- (10-12) CePdTi surface (space group P6₃/mmc): ML-r2SCAN+rVV10 work function Φ 3.38 eV
- Sc2Fe (space group P-1), (21-1) surface: ML-r2SCAN work function Φ 3.18 eV
- (1 0 -1) La₄RhTe₃ surface (space group P2/c): ML-r2SCAN work function Φ 3.08 eV
- Hf3ThZrTi3N4 (space group P4mm), (110) surface: ML-r2SCAN work function Φ 3.33 eV